Estimated by a model fitted to DFT

When a defect pair of interstitial potassium and sulfur on a lattice site in diamond-cubic germanium is calculated with estimated DFT-HSE06, the binding energy for S(Ge)^× + K(i)^• → (S(Ge)-K(i))^• (energy cost of separating the pair) is 0.69 eV.

When a defect pair of interstitial hydrogen and titanium substituting for hafnium in m-hafnium dioxide is calculated with surrogate DFT-HSE06, the binding energy for Fermi level at the host's own trapped hole's level (energy cost of separating the pair) is 0 eV.

We ran ML-estimated DFT-HSE06 on a defect pair of tin substituting for carbon and scandium substituting for carbon in 3C-silicon carbide and found that its binding energy for Sc(C)^• + Sn(C)^× → (Sc(C)-Sn(C))^• (energy cost of separating the pair) is 1.1 eV.

We ran ML-estimated DFT-HSE06 on Si on N's site next to a vacancy of N in wurtzite GaN in P63mc and found that its binding energy for Si(N)^× + v(N)^• → (Si(N)-v(N))^• (energy cost of separating the pair) is 0.69 eV.

We ran ML-predicted DFT-HSE06 on a defect pair of lithium substituting for zirconium and barium substituting for zirconium in monoclinic zirconium oxide in P21/c and found that its binding energy for neutral defects (energy cost of separating the pair) is 2.1 eV.

When interstitial C next to interstitial Ni in diamond cubic Si in Fd-3m is calculated with ML-DFT-HSE06, the binding energy for EF = Ev + Eg/2 (energy cost of separating the pair) is 0.88 eV.

When a defect pair of a native aluminum interstitial and carbon substituting for nitrogen in wurtzite aluminum nitride in P63mc is calculated with surrogate DFT-HSE06, the binding energy for neutral defects (energy cost of separating the pair) is 4.99 eV.

When a defect pair of phosphorus substituting for tungsten and niobium substituting for tungsten in tungstenite (tungsten disulphide) in P63/mmc is calculated with ML-DFT-HSE06, the binding energy for Nb(W)′ + P(W)^× → (Nb(W)-P(W))′ (energy cost of separating the pair) is 0 eV.